A fitted model's guesses for known or invented materials (not simulated directly):

Formula	Symmetry	Theory	700–1350 nm absorption cross section per volume of a sphere in water in the small-particle limit [μm²/μm³]
LaIn3CuAg3	P-31m	ML-DFT (r2SCAN)	4.60
BaYPd2As2	P-3m1	ML-r2SCAN+rVV10	7.30
monoclinic Al₃Zn₃Ag₂	C2/m	ML-DFT (r2SCAN)	2.26
monoclinic Cu₄Pt₃Rh₂	C2/m	ML-DFT (r2SCAN)	2.63
monoclinic RuSc₃Si₃	C2/m	ML-DFT (r2SCAN)	6.68
orthorhombic Fe₂In₆Ti₉Zr	Pmmm	ML-DFT (r2SCAN)	4.85
cubic SnRhAlZr	F4̄3m	ML-DFT (r2SCAN)	4.36
tetragonal RuTiSr₂O₆	P4/mmm	ML-DFT (r2SCAN)	5.47
hexagonal BiCr₂C	P6₃/mmc	ML-DFT (r2SCAN)	4.36
orthorhombic Ni₃Co₃Cr₂	Pmmm	ML-DFT (r2SCAN)	2.75
rhombohedral Y₈NSe₃O₃	R3̄m	ML-DFT (r2SCAN)	7.31
monoclinic RuNi₂Co₂	C2/m	ML-DFT (r2SCAN)	2.99
cubic Be₁₃La	Fm3̄c	ML-DFT (r2SCAN)	7.35
NdCd6	P4/nbm	ML-DFT (r2SCAN)	3.96
monoclinic MoCu₈Zn₄Ta	C2/m	ML-DFT (r2SCAN)	3.84
LaRuIn6	Pmm2	ML-DFT (r2SCAN)	4.23